Surrogate-model predictions

## tetragonal Ni₃P (110) deposited on rhombohedral Ni₃S₂ (213̄1)
ML-predicted r²SCAN+rVV10 results
work of separation W_sep: 1.54 J/m2

## hexagonal ScTe (101̄0) deposited on trigonal MgI₂ (0001)
ML-predicted r²SCAN+rVV10 results
remark: this method failed a lab check: work of separation
work of separation W_sep: 0.17 J/m2

## tetragonal CuAu (001) deposited on hexagonal Ni₃N (101̄1)
ML-predicted r²SCAN+rVV10 results
work of separation W_sep: 4.24 J/m2

## La (111) on a Ta₂Si (101) substrate
ML-predicted r²SCAN+rVV10 results
remark: this method has passed no lab check, and failed one on pairs that react
work of separation W_sep: 2.94 J/m2

## P3121 GeO2(10-10) on P42/mnm ZnF2(101)
ML-predicted r²SCAN+rVV10 results
work of separation W_sep: 2.21 J/m2

## orthorhombic IrGe (011) deposited on chalcopyrite MgGeP₂ (100)
ML-predicted r²SCAN+rVV10 results
remark: this method failed a lab check: work of separation
work of separation W_sep: 1.89 J/m2

## orthorhombic Pt₂Ge₃ (100) deposited on L21 Co₂FeAl (111)
ML-predicted r²SCAN+rVV10 results
work of separation W_sep: 3.81 J/m2

## cubic CsAu (100) deposited on cubic CoCr₂O₄ (100)
ML-predicted r²SCAN+rVV10 results
work of separation W_sep: 1.78 J/m2